Surrogate-model predictions for possibly hypothetical materials.

[ML-DFT (r2SCAN)] CrMoIr (P31m, No. 157): predicted band gap = 0.00 eV
[ML-DFT (r2SCAN)] TiCu/Si(100), with Ca segregated at the interface: specific interface energy γi = -0.24 J/m²
[ML-rev-vdW-DF2] Bi4Pb2O5F6 (P21, No. 4): heat of formation = -1.90 eV atom⁻¹
[ML-DFT (r2SCAN)] Th2HfC2Se2 (I4/mmm, No. 139): bulk modulus B0 = 112 GPa
[ML-r2SCAN with HSE06's shift] a-SbTeSe (atomic ratio Sb:Te:Se = 6:50:44) (remark: a learned potential made the glass; this method failed a lab check): predicted band gap energy by the Tauc method = 0.68 eV
[an ML model of a dielectric-dependent hybrid+SOC] β-InGaO3/β-AlIn0.25Ga0.75O3 heterojunction, pseudomorphic on β-Ga2O3(−201) (remark: this method failed a lab check): valence band offset Ev(β-InGaO3) − Ev(β-AlIn0.25Ga0.75O3) = 0.60 eV
[ML-r2SCAN+rVV10] Y2PtO5 (C2/m, No. 12): bulk modulus B0 = 153 GPa
[ML-r2SCAN+rVV10] amorphous In65Zn28B7 oxide (remark: a learned potential made the glass): modulus of elasticity in tension = 102 GPa
[ML-r2SCAN+rVV10] Cu3Au(111) coating on PdSi(011) (MnP structure) (remark: this method failed a lab check): ideal work of separation (W_sep) = 2.64 J/m²
[ML-HSE06+SOC] In0.8125Ga0.1875As/Al0.4375Ga0.5625Sb heterojunction, pseudomorphic on GaSb(001) (remark: this method failed a lab check): conduction band offset Ec(Al0.4375Ga0.5625Sb) − Ec(In0.8125Ga0.1875As) = 1.27 eV
[ML-r2SCAN+U+rVV10] Pb3ZrTi2O9 (Pmm2, No. 25), at 300 K: isotopically pure κph = 2.24 W/m·K
[ML-DFT (r2SCAN)] LuY7S12 (I212121, No. 24), Lu–Y antisite pair, charge: 0: E_f (close antisite pair) = -0.06 eV
[an ML model of a dielectric-dependent hybrid+SOC] BiAl0.75Y0.25O3/LaGa0.5Sc0.5O3 heterojunction, pseudomorphic on LaScO3(001) (remark: this method failed a lab check): valence band offset Ev(BiAl0.75Y0.25O3) − Ev(LaGa0.5Sc0.5O3) = 0.53 eV
[ML-DFT (r2SCAN)] Cu7ZnCr8Hf8S32 (Fmm2, No. 42): bulk modulus B0 = 89 GPa
[ML-DFT (r2SCAN)] AuSn on GaSb(110): specific interface energy γi = 0.49 J/m²
[ML-DFT (r2SCAN)] NdNi4B (Imma, No. 74) (remark: 4f levels left out): predicted band gap = 0.00 eV
[ML-r2SCAN+rVV10] TlCuZrS3 (Cmcm, No. 63), (0 1 0) slab: valence band maximum below the vacuum level = 4.12 eV
[ML-DFT (r2SCAN)] Ru3Os on top of ZrO2 (remark: a learned potential made the glass; this method failed a lab check): effective gate work function φm,eff = 4.49 eV
[an ML model of a dielectric-dependent hybrid+SOC] KTa0.5Sb0.5O3/BaZr0.5Sn0.5O3 on BaZr0.5Sn0.5O3(001) (remark: this method failed a lab check): conduction band offset Ec(BaZr0.5Sn0.5O3) − Ec(KTa0.5Sb0.5O3) = 2.07 eV
[an ML model of a dielectric-dependent hybrid+SOC] SrTiO3/K0.5Na0.5NbO3 on AgNb0.75Sb0.25O3(001) (remark: this method failed a lab check): valence band offset Ev(SrTiO3) − Ev(K0.5Na0.5NbO3) = 0.22 eV
[ML-r2SCAN+rVV10] Li3PO4(101)/Mo5Si3(101) junction (remark: this method failed a lab check): separation work = 1.28 J/m²
[ML-DFT (r2SCAN)] HoNi2B2 (C2/c, No. 15), Ni–B antisite pair, charge: 0: E_f (close antisite pair) = 1.69 eV
[ML-r2SCAN on a learned potential's paths] Sr2Y2O5 (P21/m, No. 11), yttrium vacancy migration, ion charge: 2, path: the easiest: E_mig = 2.16 eV
[ML-DFT (r2SCAN)] BeCdSi2As4 (I-4): εs = 12.3